A fitted model's guesses for real and hypothetical materials (not first-principles results).

K2NiH4 in I4/mmm, Na on K's site / ML-r2SCAN with HSE06 band edges (remark: further charges may be stable) / transition level ε(0/−1) measured from the VBM 3.42 eV